These calculated values have been blurred a little, so none is exact.

The upper limit of the migration energy for three-dimensional diffusion obtained with approximate r2SCAN for boron interstitial migration in ZnO (P6_3mc, wurtzite, charge state +3) is 1.26 eV.
When Mg_Ga or Mg_In at the In0.25Ga0.75As/GaAs(001) interface (1.56×10¹⁴ per cm²) is treated with approximate r2SCAN, the impurity segregation energy (interface minus bulk In0.25Ga0.75As) is about 0.0 eV.
In the approximate r²SCAN (VASP, relaxed) description of Ga substituting for Si on the film side of the interface between Si and amorphous Ti0.50Si0.50 (sample 2, site 5, coordinated by 6 Ti and 3 Si), the n-SBH change is about -0.1 eV.
Q: What is the approximate r²SCAN+rVV10 work of interfacial separation for hexagonal WC(10-10)/orthorhombic Sb2Se3(100) (remark: this method failed a lab check: work of separation)? A: 0.32 J/m².
The approximate r²SCAN with HSE06 band edges result for the p-type barrier height of RuB2/O-terminated diamond(001) (remark: this method failed its lab check) is about 3.46 eV.
For the conduction band lineup (film measured from the substrate) of the cubic LaAlO3(100)/cubic BaO(100) heterointerface, approximate r²SCAN+rVV10 with HSE06 band edges yields about 1.4 eV.
Next is the monoclinic Gd3BiO3(100)/orthorhombic SiS2(010) heterointerface (remark: 4f levels left out), where approximate r²SCAN+rVV10 with HSE06 band edges puts the conduction band lineup (film measured from the substrate) at about 0.50 eV.
The approximate r2SCAN value of the metastable transition level ε(0/-1) measured from the VBM for a substitutional silicon impurity at the yttrium site in cubic Y2O3 (Ia-3) is 4.02 eV.
With the approximate r2SCAN functional, the minimum computed energy of the pair at 4.48 Å relative to the pair at its shortest separation (total charge +1) for N on O's site next to a vacancy of O in cubic Sc2O3 (Ia-3) works out to 0.51 eV.
For GaS on Mo0.25W0.75Se2, the conduction band lineup (top layer measured from the bottom layer) expected from approximate r²SCAN+rVV10 with HSE06 band edges is about -0.40 eV.
The approximate HSE06 with spin–orbit coupling functional places the conduction band lineup (second layer measured from the first layer) for Al0.5625Ga0.4375As0.75P0.25/Al0.6875Ga0.3125As0.5625P0.4375 on AlAs0.875P0.125(001) at -0.1 eV.
We consider the KNbO3/SrZrO3 heterojunction, coherently strained to (001)-oriented SrZrO3, for which the approximate dielectric-dependent hybrid with spin–orbit coupling valence band lineup (first layer measured from the second layer) is 0.64 eV.
Property: binding energy of the complex (> 0 is attractive) for EF = Ev + Eg/2; system: a substitutional calcium impurity at the hafnium site next to a substitutional tantalum impurity at the hafnium site in monoclinic HfO2 (P2_1/c); approximate HSE06 value: 0.30 eV.
In this work, the n-SBH change for B substituting for Si on the film side of the interface between Si and amorphous Ti0.50Si0.50 (sample 3, site 2, coordinated by 4 Ti and 4 Si) at the approximate r²SCAN (Ansatz, unrelaxed, k points: 4) level is 0.1 eV.
Evaluating the p-type barrier height for the a-SiO2–Pt3Ag interface (remark: a learned potential made the glass; doubtful) with approximate r²SCAN with HSE06 band edges gives about 4.91 eV.
